Estimates for ideal, clean interfaces

* Fm-3m LaSb(100)/R3c ZnSnO₃(11-20) interface: ML-predicted r2SCAN+rVV10 (remark: this method failed a lab check: work of separation) work of separation 1.7 J/m²
* Fm-3m ZrC(100)/P-3m1 CaCd₂As₂(10-11) interface: ML-predicted r2SCAN+rVV10 (remark: this method failed a lab check: work of separation) work of separation 0.9 J/m²
* P42/mnm RuO2(101) on Fm-3m Pt(110): ML-predicted r2SCAN+rVV10 work of separation 2.2 J/m²
* P6/mmm TaB₂(10-12)/Fm-3m Xe(110) interface: ML-predicted r2SCAN+rVV10 (remark: this method failed a lab check: work of separation) work of separation 0.3 J/m²
* Pn-3m SiC₂N₄(100)/Fm-3m YN(100) interface: ML-predicted r2SCAN+rVV10 work of separation 1 J/m²
* C2/m CoGe(110)/P-3m1 Mg₃Sb₂(10-11) interface: ML-predicted r2SCAN+rVV10 (remark: this method failed a lab check: work of separation) work of separation 1.6 J/m²
* C2/m Ga₄GeO₈(001)/R-3m TlBiS₂(10-14) interface: ML-predicted r2SCAN+rVV10 work of separation 0.6 J/m²
* Fm-3m CaS(100)/P4/nmm NdOCl(001) interface: ML-predicted r2SCAN+rVV10 work of separation 0.7 J/m²